Estimates, from a fitted model

Sample: Sr2ZrO4. Known ML-estimated highest zone-centre phonon frequency: 661 cm⁻¹.
Right, the ML-estimated highest phonon frequency of LaW2C2 is 25 THz.